A fitted model's guesses for known or invented materials (not simulated directly)

ML-r²SCAN+rVV10 predicts that InAuMgS2 in #156 (300 K) has a lattice thermal conductivity without isotope scattering of 1.79 W/(m K).

ML-r²SCAN+rVV10 with HSE06 band edges gives P6/mmm SrAg5(10-10) on R-3m KLaTe2(10-14) (remark: this method failed a lab check) an n-type SBH of 0.50 eV.